Approximate values: calculated results with some random noise added.

The approximate HSE06 hybrid DFT result for the binding energy Eb for neutral pair from neutral constituents (positive means attraction) of a vacancy of O next to interstitial H in cubic Y2O3 (Ia-3) (remark: the atom fills the vacancy) is about 3.30 eV.
Approximate HSE06 hybrid DFT predicts the binding energy Eb for neutral pair from neutral constituents (positive means attraction) for the complex formed by fluorine substituting for oxygen and sulfur substituting for oxygen in wurtzite zinc oxide to be about -0.25 eV.
For the complex formed by indium on a lattice site and tin on a lattice site in diamond cubic silicon, the binding energy Eb for neutral pair from neutral constituents (positive means attraction) expected from approximate HSE06 hybrid DFT is about 0.1 eV.
The binding energy Eb for neutral pair from neutral constituents (positive means attraction) for the complex formed by gold on a lattice site and nitrogen on a lattice site in diamond cubic silicon (No. 227), according to approximate HSE06 hybrid DFT, is about 1.09 eV.
The predicted binding energy Eb for neutral pair from neutral constituents (positive means attraction) for S on N's site next to a vacancy of B in BN (F-43m) (remark: S_N–v_B(0) has rearranged away from the named sites), using approximate HSE06 hybrid DFT, is 7.2 eV.
Note on the complex formed by magnesium substituting for silicon and an oxygen interstitial in β-silicon nitride (No. 176) (remark: Mg_Si–O_i(0) can rearrange into a lower defect; Mg_Si–O_i can rearrange into a lower defect): binding energy Eb for neutral pair from neutral constituents (positive means attraction) with approximate HSE06 hybrid DFT is 1.11 eV.
Within the approximate HSE06 hybrid DFT approximation, the binding energy Eb for neutral pair from neutral constituents (positive means attraction) for the complex formed by arsenic substituting for nitrogen and magnesium substituting for gallium in wurtzite gallium nitride (No. 186) (remark: As_N–Mg_Ga can rearrange into a lower defect) takes the value about 1.27 eV.
Based on approximate HSE06 hybrid DFT, the binding energy Eb for neutral pair from neutral constituents (positive means attraction) for the complex formed by fluorine substituting for oxygen and a hydrogen interstitial in α-beryllium oxide is estimated at about 5.06 eV.
For the binding energy Eb for neutral pair from neutral constituents (positive means attraction) of a vacancy of Ti next to interstitial H in rutile TiO2 (P42/mnm) (remark: sensitive to the host's soft mode; the host may rearrange around v_Ti–H_i(0); the host may rearrange around v_Ti(0)), approximate HSE06 hybrid DFT yields about 2.72 eV.
For the complex formed by an oxygen interstitial and an oxygen interstitial in β-silicon nitride (remark: O_i–O_i can rearrange into a lower defect), we find the approximate HSE06 hybrid DFT binding energy Eb for neutral pair from neutral constituents (positive means attraction) to be about 0.96 eV.
According to approximate HSE06 hybrid DFT, the binding energy Eb for neutral pair from neutral constituents (positive means attraction) for C on N's site next to Sc on Al's site in wurtzite AlN (P63mc) equals 0.6 eV.
For the complex formed by calcium substituting for gallium and a vacancy on the gallium sublattice in hexagonal gallium nitride (remark: the host may rearrange around Ca_Ga–v_Ga(0); Ca_Ga–v_Ga can rearrange into a lower defect), the approximate HSE06 hybrid DFT binding energy Eb for neutral pair from neutral constituents (positive means attraction) is about 1.6 eV.
The approximate HSE06 hybrid DFT number for the binding energy Eb for neutral pair from neutral constituents (positive means attraction) of the complex formed by magnesium substituting for gallium and silicon substituting for arsenic in zinc blende gallium arsenide (No. 216) is 0.14 eV.
